Surrogate-model predictions

Diffusing In interstitials, q = +3 in SiC (4H) was studied in estimated r2SCAN, where its diffusion barrier equals 2.28 eV.